Rough figures, taken from calculations and perturbed at random

A single N atom replacing Te next to a vacancy left by a missing Zn atom in ZnTe (F-43m) was studied in approximate HSE06 (remark: N_Te–v_Zn can rearrange into a lower defect), where its thermodynamic charge transition level (-1/-2) from the valence band equals 0.34 eV.
The nearest-neighbour pair of Ga on the Si sublattice and one P atom in place of a host Si atom in α-quartz SiO2 was studied in approximate HSE06, where its transition level above valence band (+1/0) equals 0.62 eV.